# Predictions of a model fitted to DFT for materials that may not exist (not calculations)

mercury in copper at 400 K
functional: ML-r2SCAN
free energy change per solute atom on segregation from the bulk to grain boundaries: -0.55 eV

vanadium in molybdenum at 400 K
functional: ML-r2SCAN
free energy change per solute atom on segregation from the bulk to grain boundaries: -0.05 eV

potassium in palladium at 900 K
functional: ML-r2SCAN
free energy change per solute atom on segregation from the bulk to grain boundaries: -0.90 eV

bismuth in ruthenium at 500 K
functional: ML-r2SCAN
free energy change per solute atom on segregation from the bulk to grain boundaries: -1.06 eV

tellurium in copper at 550 K
functional: ML-r2SCAN
free energy change per solute atom on segregation from the bulk to grain boundaries: -0.95 eV

platinum in titanium at 400 K
functional: ML-r2SCAN
free energy change per solute atom on segregation from the bulk to grain boundaries: -0.44 eV

potassium in tantalum at 900 K
functional: ML-r2SCAN
free energy change per solute atom on segregation from the bulk to grain boundaries: -1.71 eV

thallium in aluminum at 400 K
functional: ML-r2SCAN
free energy change per solute atom on segregation from the bulk to grain boundaries: -0.77 eV

La in Pd at 700 K
functional: ML-r2SCAN
free energy change per solute atom on segregation from the bulk to grain boundaries: -0.92 eV

Br in Pt at 400 K
functional: ML-r2SCAN
free energy change per solute atom on segregation from the bulk to grain boundaries: -1.08 eV

phosphorus in copper at 900 K
functional: ML-r2SCAN
free energy change per solute atom on segregation from the bulk to grain boundaries: -0.83 eV

S in Cu at 650 K
functional: ML-r2SCAN
free energy change per solute atom on segregation from the bulk to grain boundaries: -0.97 eV

bromine in silver at 600 K
functional: ML-r2SCAN
free energy change per solute atom on segregation from the bulk to grain boundaries: -0.53 eV

indium in silver at 550 K
functional: ML-r2SCAN
free energy change per solute atom on segregation from the bulk to grain boundaries: -0.13 eV

hydrogen in tungsten at 400 K
functional: ML-r2SCAN
free energy change per solute atom on segregation from the bulk to grain boundaries: -1.47 eV

vanadium in cobalt at 600 K
functional: ML-r2SCAN
free energy change per solute atom on segregation from the bulk to grain boundaries: -0.18 eV

strontium in molybdenum at 400 K
functional: ML-r2SCAN
free energy change per solute atom on segregation from the bulk to grain boundaries: -2.23 eV

barium in palladium at 700 K
functional: ML-r2SCAN
free energy change per solute atom on segregation from the bulk to grain boundaries: -1.41 eV

niobium in aluminum at 700 K
functional: ML-r2SCAN
free energy change per solute atom on segregation from the bulk to grain boundaries: -0.37 eV

chromium in molybdenum at 500 K
functional: ML-r2SCAN
free energy change per solute atom on segregation from the bulk to grain boundaries: -0.43 eV

zirconium in aluminum at 500 K
functional: ML-r2SCAN
free energy change per solute atom on segregation from the bulk to grain boundaries: -0.45 eV

calcium in copper at 650 K
functional: ML-r2SCAN
free energy change per solute atom on segregation from the bulk to grain boundaries: -1.36 eV

S in Cu at 400 K
functional: ML-r2SCAN
free energy change per solute atom on segregation from the bulk to grain boundaries: -1.04 eV

Zn in hcp Co at 550 K
functional: ML-r2SCAN
free energy change per solute atom on segregation from the bulk to grain boundaries: -0.13 eV

platinum in titanium at 900 K
functional: ML-r2SCAN
free energy change per solute atom on segregation from the bulk to grain boundaries: -0.42 eV

iodine in tantalum at 500 K
functional: ML-r2SCAN
free energy change per solute atom on segregation from the bulk to grain boundaries: -1.26 eV

technetium in silver at 600 K
functional: ML-r2SCAN
free energy change per solute atom on segregation from the bulk to grain boundaries: -0.04 eV

strontium in ruthenium at 600 K
functional: ML-r2SCAN
free energy change per solute atom on segregation from the bulk to grain boundaries: -1.67 eV

Mg in Cu at 800 K
functional: ML-r2SCAN
free energy change per solute atom on segregation from the bulk to grain boundaries: -0.45 eV

antimony in silver at 650 K
functional: ML-r2SCAN
free energy change per solute atom on segregation from the bulk to grain boundaries: -0.16 eV

lithium in molybdenum at 700 K
functional: ML-r2SCAN
free energy change per solute atom on segregation from the bulk to grain boundaries: -0.57 eV

Ge impurity in HCP Co at T = 900 K
functional: ML-r2SCAN
free energy change per solute atom on segregation from the bulk to grain boundaries: -0.28 eV